Neural-network predictions for materials that may not exist

When a (010)-oriented surface of YNi₂Cu₂Zn [Cmmm, #65] is calculated with ML-RPBE, the adsorption energy of CO by RPBE is -1.4 eV. When a (111)-oriented surface of YNiPb [F-43m, #216] is calculated with ML-RPBE, the adsorption energy of O by RPBE is -1.6 eV.